Estimated by a model fitted to DFT

{"compound": "NbGa3(001) on top of HoHg(100)", "method": "ML-estimated r2SCAN+rVV10", "separation work [J/m^2]": 3.01}
{"compound": "WN(10-12) on top of LaMg2(100)", "method": "ML-estimated r2SCAN+rVV10", "separation work [J/m^2]": 3.21}
{"compound": "PtCoO2(0001) on top of Rh2O3(001)", "method": "ML-estimated r2SCAN+rVV10", "remark": "this method failed a lab check: work of separation", "separation work [J/m^2]": 4.1}
{"compound": "R-3m PtCoO2(0001) on Pnma PtSi(100)", "method": "ML-estimated r2SCAN+rVV10", "separation work [J/m^2]": 5}
{"compound": "Pna21 ZnSiN2(010) on P2/c GdTaO4(001)", "method": "ML-estimated r2SCAN+rVV10", "separation work [J/m^2]": 2.59}
{"compound": "wurtzite CuI(10-10) on top of BaS3(001)", "method": "ML-estimated r2SCAN+rVV10", "separation work [J/m^2]": 0.31}
{"compound": "Cmcm LaRh(010) on I4/mmm Th2N2Te(103)", "method": "ML-estimated r2SCAN+rVV10", "remark": "this method failed a lab check: work of separation", "separation work [J/m^2]": 1.14}
{"compound": "ZrNi3(10-10) on top of Pr(0001)", "method": "ML-estimated r2SCAN+rVV10", "separation work [J/m^2]": 3.24}
{"compound": "Pnma TiSi(001) on Pnma Cr3C2(001)", "method": "ML-estimated r2SCAN+rVV10", "separation work [J/m^2]": 3.92}
{"compound": "TiSi2(111) [Fddd] on top of Pt2B(0001)", "method": "ML-estimated r2SCAN+rVV10", "separation work [J/m^2]": 3.26}
{"compound": "Mo2N(101) on top of YH2(110)", "method": "ML-estimated r2SCAN+rVV10", "separation work [J/m^2]": 2.64}
{"compound": "YPd3(111) on top of Ni2In3(0001)", "method": "ML-estimated r2SCAN+rVV10", "separation work [J/m^2]": 2.44}
{"compound": "NiSb(10-11) on top of BiS2(10-1)", "method": "ML-estimated r2SCAN+rVV10", "remark": "this method failed a lab check: work of separation", "separation work [J/m^2]": 1.56}
{"compound": "Be(0001) on an OsO2(110) (rutile type) substrate", "method": "ML-estimated r2SCAN+rVV10", "remark": "this method has passed no lab check, and failed one on pairs that react", "ideal work of separation (W_sep) [J/m^2]": 3.16}
{"compound": "Na(110) on top of Ta2N(0001)", "method": "ML-estimated r2SCAN+rVV10", "separation work [J/m^2]": 1.66}
{"compound": "BaMgF4(010) on top of K2S3(100)", "method": "ML-estimated r2SCAN+rVV10", "separation work [J/m^2]": 0.37}
{"compound": "Nb3Au(100) on top of SnO(001)", "method": "ML-estimated r2SCAN+rVV10", "remark": "this method failed a lab check: work of separation", "separation work [J/m^2]": 1.58}
{"compound": "Pnnm CuSe2(010) on Im-3m W(110)", "method": "ML-estimated r2SCAN+rVV10", "separation work [J/m^2]": 3.24}
{"compound": "R-3m Ti5Al2C3(0001) on R-3m Bi(0001)", "method": "ML-estimated r2SCAN+rVV10", "separation work [J/m^2]": 1.85}
{"compound": "P63/mmc Mg(0001) on Pm-3m VIr3(111)", "method": "ML-estimated r2SCAN+rVV10", "separation work [J/m^2]": 3.26}
{"compound": "I4/mcm Mo2B(101) on R-3m Ba3As2O8(01-15)", "method": "ML-estimated r2SCAN+rVV10", "remark": "this method failed a lab check: work of separation", "separation work [J/m^2]": 1.43}
{"compound": "Fm-3m LuS(100) on Fm-3m RbI(100)", "method": "ML-estimated r2SCAN+rVV10", "remark": "this method failed a lab check: work of separation", "separation work [J/m^2]": 0.34}
{"compound": "R-3m PdCoO2(01-12) on P-3m1 Ti2O(01-11)", "method": "ML-estimated r2SCAN+rVV10", "separation work [J/m^2]": 3.51}
{"compound": "TiAl3(112) on top of NbSb2(20-1)", "method": "ML-estimated r2SCAN+rVV10", "separation work [J/m^2]": 1.89}
{"compound": "F-43m AlAs(111)A on R-3m RbLuSe2(0001)", "method": "ML-estimated r2SCAN+rVV10", "separation work [J/m^2]": 0.32}
{"compound": "LaRh2(111) on top of CoPt(101)", "method": "ML-estimated r2SCAN+rVV10", "separation work [J/m^2]": 3.23}
{"compound": "K3OI(100) on top of Sr2TiO4(001)", "method": "ML-estimated r2SCAN+rVV10", "separation work [J/m^2]": 1.03}
{"compound": "hexagonal BN(0001) on top of ScVO4(101)", "method": "ML-estimated r2SCAN+rVV10", "separation work [J/m^2]": 0.37}
{"compound": "CaZrO3(010) on top of Mg2GeO4(110)", "method": "ML-estimated r2SCAN+rVV10", "separation work [J/m^2]": 1.38}
{"compound": "Fe(100) on top of Nb3Al2C(100)", "method": "ML-estimated r2SCAN+rVV10", "separation work [J/m^2]": 3.72}
{"compound": "orthorhombic BiVO4(010) on top of BaSb2O6(10-11)", "method": "ML-estimated r2SCAN+rVV10", "separation work [J/m^2]": 0.93}
{"compound": "TiSi2(010) [Cmcm] on top of ZrGe(010)", "method": "ML-estimated r2SCAN+rVV10", "separation work [J/m^2]": 3.04}